## arsenic(0001)/1L-PdSe₂
ML-r²SCAN+rVV10 with HSE06 band edges results
remark: this method failed a lab check
barrier height Φ_Bn: 0.87 eV

## nickel ditelluride/1L-InSe
ML-r²SCAN+rVV10 with HSE06 band edges results
remark: this method failed a lab check
barrier height Φ_Bn: 0.55 eV

## monolayer ZrSe2 on PtTe
ML-r²SCAN+rVV10 with HSE06 band edges results
remark: this method failed a lab check
barrier height Φ_Bn: 0.24 eV

## monolayer GaTe on AuAl2(111)
ML-r²SCAN+rVV10 with HSE06 band edges results
remark: this method failed a lab check
barrier height Φ_Bn: 0.56 eV

## silver(110)/1L-α-In₂Se₃ (tetrahedral indium down)
ML-r²SCAN+rVV10 with HSE06 band edges results
remark: this method failed a lab check
barrier height Φ_Bn: 0.11 eV

## molybdenum disilicide (110)/1L-SnO
ML-r²SCAN+rVV10 with HSE06 band edges results
remark: this method failed a lab check
barrier height Φ_Bn: 1.62 eV

## monolayer WS2 on Ni(100)
ML-r²SCAN+rVV10 with HSE06 band edges results
remark: this method failed a lab check
barrier height Φ_Bn: 0.86 eV

## vanadium(110)/1L-Sb₂Te₃
ML-r²SCAN+rVV10 with HSE06 band edges results
remark: this method failed a lab check
barrier height Φ_Bn: -0.18 eV

## rhodium(110)/1L-WS₂
ML-r²SCAN+rVV10 with HSE06 band edges results
remark: this method failed a lab check
barrier height Φ_Bn: 0.93 eV

## monolayer WS2 on Rh(100)
ML-r²SCAN+rVV10 with HSE06 band edges results
remark: this method failed a lab check
barrier height Φ_Bn: 0.96 eV

## PdBi₂/1L-WSi₂N₄
ML-r²SCAN+rVV10 with HSE06 band edges results
remark: this method failed a lab check
barrier height Φ_Bn: 0.69 eV

## PdBi₂/1L-WSSe (S side down)
ML-r²SCAN+rVV10 with HSE06 band edges results
remark: this method failed a lab check
barrier height Φ_Bn: 0.26 eV

## monolayer WSi2N4 on PtTe
ML-r²SCAN+rVV10 with HSE06 band edges results
remark: this method failed a lab check
barrier height Φ_Bn: 1.73 eV

## niobium disulfide/1L-ZrNCl
ML-r²SCAN+rVV10 with HSE06 band edges results
remark: this method failed a lab check
barrier height Φ_Bn: 1.65 eV

## titanium disulfide/1L-WSi₂N₄
ML-r²SCAN+rVV10 with HSE06 band edges results
remark: this method failed a lab check
barrier height Φ_Bn: 2.38 eV

## tantalum nitride (110)/1L-WSi₂N₄
ML-r²SCAN+rVV10 with HSE06 band edges results
remark: this method failed a lab check
barrier height Φ_Bn: 0.46 eV